Formula; Symmetry; Theory; Remark; Result
bilayer Ti2SbSe2; -; ML-r2SCAN+rVV10; this method failed a lab check; work of separation 0.391 J/m²
ScV3O9; R-3c; ML-DD-RSH-CAM with spin-orbit coupling; -; estimated band gap 5.88 eV